Rough figures, taken from calculations and perturbed at random

beta-Ga2O3 [C2/m], Mg on Ga's site next to interstitial Ga by approximate hybrid DFT (HSE06) -> binding energy (energy cost of separating the pair) for Mg(Ga)^- + Ga(i)^+ -> (Mg(Ga)-Ga(i))^0 0.18 eV
wurtzite gallium(III) nitride, cadmium-silicon pair (Cd(Ga)–Si(Ga)) by approximate hybrid DFT (HSE06) -> binding energy (energy cost of separating the pair) for Cd(Ga)^0 + Si(Ga)^+ -> (Cd(Ga)-Si(Ga))^+ 0.14 eV
monoclinic HfO2 [P21/c], La on Hf's site next to Zr on Hf's site by approximate hybrid DFT (HSE06) (remark: the host may rearrange around La_Hf(+2)) -> binding energy (energy cost of separating the pair) for La(Hf)^2+ + Zr(Hf)^0 -> (La(Hf)-Zr(Hf))^2+ -0.06 eV
4H-SiC [P63mc], O on C's site next to Sc on Si's site by approximate hybrid DFT (HSE06) -> binding energy (energy cost of separating the pair) for O(C)^2+ + Sc(Si)^- -> (O(C)-Sc(Si))^+ 2.71 eV